Estimated by a model fitted to DFT

- SiC, mobile interstitial Sc [+3], 3C: ML-estimated r2SCAN migration barrier 2.87 eV
- monoclinic HfO2, Hf interstitial beside substitutional Sn on the Hf sublattice: surrogate HSE06 pair binding energy (Sn_Hf(0) + Hf_i(+4) → Sn_Hf–Hf_i(+4)) 0.32 eV
- monoclinic ZrO2 [P21/c], Mn_Zr substitutional defect as a nearest neighbour of substitutional W on the Zr site: ML-HSE06 (remark: shallow levels aren't counted) ε(+2/+1) measured down from the conduction band edge 3.68 eV
- wurtzite AlN, complex of Sn on the Al site and Zn substituting for Al: ML-HSE06 binding energy (positive if they attract) (Sn_Al(+1) + Zn_Al(-1) → Sn_Al–Zn_Al(0)) 0.59 eV
- sapphire (Al2O3), first-neighbour pair formed by an interstitial Fe atom and the Zr-on-Al substitution: estimated HSE06 (remark: shallow levels aren't counted) (+4/+3) level measured from the valence band maximum 1 eV
- InGaZnO4 [P2/m], complex of one Sc atom in place of a host In atom and the W_In substitutional defect at nearest-neighbour separation, an ordered alloy: ML-predicted HSE06 (remark: shallow levels aren't counted) transition level above valence band (+2/+1) 2.64 eV
- quartz (SiO2) [P3221], As in place of one Si atom next to a Sc atom occupying a Si site: surrogate HSE06 binding energy (attraction positive) for As_Si(+1) + Sc_Si(-1) → As_Si–Sc_Si(0) 1.41 eV
- rutile TiO2 [P42/mnm], V_Ti-V_Ti pair: ML-HSE06 binding energy of the -4 complex 0.48 eV
- orthorhombic Si2N2O, first-neighbour pair formed by Mo substituting for Si and Se substituting for O: ML-estimated HSE06 binding energy for Mo_Si(0) + Se_O(0) → Mo_Si–Se_O(0) 0.82 eV
- zinc-blende ZnS, As replacing a Zn atom next to In replacing a Zn atom: ML-predicted HSE06 (remark: shallow levels aren't counted) location of ε(+2/0) above the valence band edge 1.75 eV
- monoclinic Ga2O3, H at an interstitial site adjacent to the Si-on-O substitution: ML-HSE06 fixed-charge binding energy for Si_O(0) + H_i(+1) → Si_O–H_i(+1) 0.39 eV
- C-type Sc2O3, Nb substituting for Sc and substitutional B on the Sc site side by side: ML-predicted HSE06 pair binding energy for a Fermi level at the conduction band's bottom 0.53 eV
- litharge-type SnO, Cl_O-Cu_Sn complex: ML-predicted HSE06 complex binding energy, Cl_O(+1) + Cu_Sn(-1) → Cl_O–Cu_Sn(0) 0.74 eV
- 2H-WS2, In replacing a W atom paired with a Zn_W substitution: surrogate HSE06 binding energy of the neutral pair 0.41 eV
- GaAs, interstitial Be atom in charge state 0, zinc-blende: ML-predicted r2SCAN migration barrier 0.85 eV
- 2H-MoS2, Re-on-Mo substitution adjacent to Nb on the Mo sublattice: ML-estimated HSE06 complex binding energy with E_F at the conduction band's bottom -0.07 eV